The numbers that follow are not calculations or measurements: all are machine-learned estimates of what the specified method would give. Some random noise has been added.

As for a layer of Ba(110) on a substrate of rock salt-type MgO(001) with 10.4 atoms of N per square nanometre sandwiched between them (remark: this method failed a lab check: a work of adhesion's change between two substrates), the interfacial work of separation with ML-estimated r2SCAN+rVV10 comes out at about 0.5 J/m2.
Checked the ML-estimated DFT (r2SCAN) work of separation for Zn(0001) on CrB-type NbB(111) with C impurities at 7.3e14 cm⁻² where the two meet (remark: not checked against measurements) and got 1.1 J/m2.
The table lists the ML-estimated hybrid DFT (HSE06) binding energy (positive if they attract) (between neutral defects) for a v_Cu-Ni_i pair in cuprite Cu2O as 3.47 eV.
The interface segregation energy (lowest-energy interface site minus semiconductor bulk site) that ML-estimated DFT (r2SCAN) assigns to substitutional Sb on the Si site at the boundary between SiGe(100) and a film of NiSi2 (remark: an idealized interface) is about -1.23 eV.
The E_bind for neutral pair from neutral constituents (positive means attraction) for the Co interstitial adjacent to Sb at the As position in CuAu-I ordered In0.5Ga0.5As (an ordered alloy), according to ML-estimated hybrid DFT (HSE06), is 0.1 eV.
If ML-estimated hybrid DFT (HSE06) is used for the Hf-Co pair (Hf_i–Co_Cu) in cuprite Cu2O, the resulting binding energy (positive if they attract) (between neutral defects) is 1.2 eV.
[ML-estimated hybrid DFT (HSE06)] The pairing energy for neutral pair from neutral constituents (isolated defects minus complex) for the tungsten-tungsten pair (W<sub>i</sub>–W<sub>i</sub>) in Si is 1.0 eV.
Applied to Be substituting for B complexed with As substituting for B (Be_B–As_B) in h-BN (P63/mmc), ML-estimated hybrid DFT (HSE06) gives the binding energy of the complex (> 0 is attractive) for neutral pair from neutral constituents as about 4.5 eV.
Method: ML-estimated DFT (r2SCAN); property: segregation energy (final minus initial energy as the dopant leaves the semiconductor interior for the best interface site); structure: the Zn_Si substitutional defect at the interface that Si(110) forms with Zr5Te4 (remark: an idealized interface); value: -1.9 eV.
ML-estimated hybrid DFT (HSE06) complex binding energy (neutral pair from neutral constituents, positive = bound) for a N–Si defect pair (N(O)–Si(In)) in bixbyite indium(III) oxide (Ia3̄, #206): 2.2 eV.
